Surrogate-model predictions

InP(100) (F-43m) covered by PdAs2(100) (Pa-3) / surrogate r2SCAN+rVV10 (remark: this method failed a lab check: work of separation) / work of separation per unit area 1.5 J m-2
LaSeF(10-14) (P6_3/mmc) covered by RuB2(110) (Pmmn) / surrogate r2SCAN+rVV10 (remark: this method failed a lab check: work of separation) / work of separation per unit area 1.26 J m-2
K2PdCl6(111) (Fm-3m) covered by CaF2(111) (Fm-3m) / surrogate r2SCAN+rVV10 / work of separation per unit area 0.38 J m-2
AlGaN2(010) (Pmc2_1) [wurtzite (10-10)] covered by YAlO3(110) (Pnma) / surrogate r2SCAN+rVV10 / work of separation per unit area 1.8 J m-2
AuZn(100) (Pm-3m) covered by NiSb2(101) (Pnnm) / surrogate r2SCAN+rVV10 / work of separation per unit area 1.88 J m-2
Fm-3m TiC(100) on Cmce Ga(111) / surrogate r2SCAN+rVV10 / work of separation per unit area 1.73 J m-2
Ta2Se(001) (P4/nmm) covered by SrAg5(0001) (P6/mmm) / surrogate r2SCAN+rVV10 / work of separation per unit area 0.86 J m-2
Fm-3m Co2FeAl(110) on P-6m2 TaN(10-11) / surrogate r2SCAN+rVV10 / work of separation per unit area 4.2 J m-2
Cmcm BaPdS2(010) on P63mc InN(10-10) / surrogate r2SCAN+rVV10 / work of separation per unit area 1.55 J m-2
TiSi(110) (Pnma) covered by YZn(110) (Pm-3m) / surrogate r2SCAN+rVV10 / work of separation per unit area 2.69 J m-2
Na(110) (Im-3m) covered by Au(110) (Fm-3m) / surrogate r2SCAN+rVV10 / work of separation per unit area 1.86 J m-2
Fe3O4(111) (Fd-3m) covered by BaAg2(011) (Imma) / surrogate r2SCAN+rVV10 / work of separation per unit area 1.48 J m-2